# Approximate values from a learned model for known or invented materials

Crystal	Symmetry	Method	Result
Ho2TiC2	P42/mnm	ML-r2SCAN meta-GGA	bulk modulus K 124 GPa
Cr3In	Pm-3m, cubic	ML-DFT (PBEsol)	electron-phonon resistivity at 300 K 52 μΩ cm